Calculated results with some random noise added

Calculations on Ge on Si's site next to Se on Si's site in diamond cubic Si [Fd-3m] with approximate HSE06 yield a binding energy of the +2 complex of -0.14 eV.

With approximate HSE06, we obtain for the nearest-neighbour configuration of Be at a site normally held by Si and the Sc_Si substitutional defect in 4H-SiC (remark: Be_Si–Sc_Si can rearrange into a lower defect) a ε(-2/-3) referenced to the valence band edge of 2.43 eV.

With approximate HSE06, we obtain for a N atom at an interstitial site next to a N atom at an interstitial site in wurtzite AlN [P63mc] a transition level for 0/-1 relative to the VBM of 3.11 eV.

Calculations on Ba on Hf's site next to F on O's site in monoclinic HfO2 with approximate HSE06 yield a ε(-1/-3) − E_V of 5.52 eV.

Calculations on a complex of C on the O site and Sr on the Hf site in HfZrO4 [Pc] (an ordered alloy) with approximate HSE06 (remark: C_O–Sr_Hf(+4) may not be converged; the host may rearrange around C_O–Sr_Hf(+2)) yield an energy of the +4/+2 transition above the valence band top of 3.51 eV.

Calculations on an extra, interstitial Ga atom beside substitutional C on the O sublattice in β-Ga2O3 with approximate HSE06 (remark: at or just beyond a band edge in HSE06) yield a thermodynamic +1/-1 level above the valence band of 3.79 eV.

With approximate HSE06, we obtain for interstitial calcium diffusion in SiO2 [P3221] (α-quartz, charge +2) a migration energy (along [0 0 1]) of 0.49 eV.

Calculations on the 1NN complex of the N_O substitutional defect with Si on the Ge sublattice in α-quartz GeO2 [P3121] with approximate HSE06 yield a complex binding energy for total charge -1 of -0.29 eV.

Calculations on the Si_Al-V_O complex in α-Al2O3 with approximate HSE06 (remark: Si_Al–v_O(-3) can rearrange into a lower defect; Si_Al–v_O can rearrange into a lower defect; some electrons of Si_Al(-3) may be the host's own) yield a defect-pair binding energy for Si_Al(-3) + v_O(0) → Si_Al–v_O(-3) of 3.16 eV.

With approximate HSE06, we obtain for Zr on Sc's site next to a vacancy of O in cubic Sc2O3 a E(-1/-2) − E_VBM of 5.55 eV.

Calculations on the Hf_Y substitutional defect in the first coordination shell of the Hf-on-Y substitution in cubic Y2O3 with approximate HSE06 yield a transition level for +2/+1 relative to the VBM of 4.76 eV.

Calculations on Mg substituting for Ti next to a H interstitial in tetragonal SrTiO3 with approximate HSE06 (remark: sensitive to the host's soft mode; the perfect host can distort, which the reference lacks; the host may rearrange around Mg_Ti–H_i(+1)) yield a transition level above valence band (+1/-1) of 0.63 eV.

With approximate HSE06, we obtain for the 1NN complex of N at a site normally held by C with an interstitial H atom in C [Fd-3m] a binding energy (positive if they attract) (N_C(0) + H_i(0) → N_C–H_i(0)) of 3.8 eV.

Calculations on N on O's site next to Y on Hf's site in HfSiO4 [I41/amd] with approximate HSE06 yield a E_B (neutral) of 1.56 eV.

Calculations on tin substituting for gallium next to a missing gallium atom in wurtzite GaN [P63mc] with approximate HSE06 yield a charge-neutral pair binding energy of 2.02 eV.

With approximate HSE06, we obtain for In migration by the interstitial mechanism in ZrSiO4 [I41/amd] (zircon-type, charge +1) a migration energy (along [0 0 1]) of 0.25 eV.